Estimates, from a fitted model

Actually the ML-estimated mean atomic volume of ZnGa2Se3O is 21.3 Å³.